Predictions of a model fitted to DFT for materials that may not exist (not first-principles results):

| Formula | Symmetry | System | Theory | Result |
|---|---|---|---|---|
| CdUF6 | Fm-3m, no. 225 | - | ML-HSE | predicted electronic band gap 3.60 eV |
| Zr2CoNi3 | Amm2, no. 38 | - | ML-r²SCAN | predicted electronic band gap 0.00 eV |
| PdRuO4 | P21/c | at 300 K | ML-r²SCAN | κ_lat without phonon-isotope scattering 32.1 W/m-K |
| Cu3W5Co2 | P4/mmm, no. 123 | - | ML-r²SCAN | incompressibility 238 GPa |